ML estimates for known or invented materials:

Calculations on the (201) surface of CsK3Sn8Te3N9 (P1) with ML-r²SCAN yield a work function of 3.80 eV.